Approximate values from a learned model for known or invented materials (not calculations):

Calculations on Y2ZrAu6 [C2/m] with ML-DFT-r2SCAN yield a free-carrier plasma frequency of 3.40 eV. With ML-DFT-r2SCAN, we obtain for Sc5Ag [Cm, #8] a free-carrier plasma frequency of 1.88 eV. With ML-DFT-r2SCAN, we obtain for NiZnSn [P4/nmm, #129] a free-carrier plasma frequency of 6.59 eV. Calculations on Hf4Ir3Ta8 [P-4m2, #115] with ML-DFT-r2SCAN yield a free-carrier plasma frequency of 2.92 eV.